{"compound": "monolayer PdSe2 on HfN(100)", "method": "ML-r2SCAN+rVV10 with HSE06 band edges", "remark": "this method failed a lab check", "electron barrier height [eV]": 1.0}
{"compound": "ZrS3 monolayer supported on Mg(0001)", "method": "ML-r2SCAN+rVV10 with HSE06 band edges", "remark": "this method failed a lab check", "electron barrier height [eV]": 0.0}